Approximate values from a learned model for real and hypothetical materials (not simulated directly).

Mo5Si3/CdTe(001) interface
functional: ML-r2SCAN
specific interface energy γ_i: 1.6 J m-2

(0001) B10Ge2Pb3 surface (space group P-62c)
functional: ML-r2SCAN
work function: 4.0 eV